Estimated by a model fitted to DFT

{"formula": "SiC", "sg": "P63mc", "case": "N migration by the vacancy mechanism, 4H, on Si's site, paired with a vacancy of Si, charge +2", "xc": "ML-r²SCAN", "migration barrier [eV]": 6.65}